# Properties predicted by machine learning for materials that may not exist

When the (100) surface plane of SrMo3O10 (P2_1/c) (from the bulk band edges) is calculated with ML-r2SCAN, the electron affinity is 5.18 eV.

When the (111) surface plane of Sr2LaTaO6 (C2/m) (from the bulk band edges) is calculated with ML-r2SCAN, the electron affinity is 1.67 eV.

When the (010) surface plane of Sr3La2Cu9S6O30 (P-1) (from the bulk band edges) is calculated with ML-HSE06, the electron affinity is 3.76 eV.

When the (001) surface of Si5H6N3NaO7 (P21/m) (from the bulk band edges) is calculated with ML-HSE06, the electron affinity is 0.30 eV.

When the (010) surface plane of MgBeS2 (Cm) (from the bulk band edges) is calculated with ML-HSE06, the electron affinity is 2.49 eV.

We ran ML-r2SCAN+U on the (0001) surface of TmAgO3 (R-3) (from the bulk band edges) (remark: 4f levels left out) and found that its electron affinity is 5.21 eV.

When the (021) surface plane of LiLaS2O8 (Pc) (from the bulk band edges) is calculated with ML-r2SCAN, the electron affinity is 2.69 eV.

We ran ML-r2SCAN on the (010) surface plane of Ac4N2S3 (Pnnm) (from the bulk band edges) and found that its electron affinity is 2.53 eV.

We ran ML-r2SCAN on the (101) surface plane of Sr2CdO3 (Pnma) (from the bulk band edges) and found that its electron affinity is 1.55 eV.

When the (01-12) surface of Ta4GaCuN6O2 (R-3m) (from the bulk band edges) is calculated with ML-r2SCAN, the electron affinity is 4.00 eV.

We ran ML-r2SCAN on the (112) surface of Se2OCl2 (I41/amd) (from the bulk band edges) and found that its electron affinity is 4.67 eV.

When the (010) surface plane of Sc4Sn3O12 (P1) (from the bulk band edges) is calculated with ML-HSE06, the electron affinity is 3.02 eV.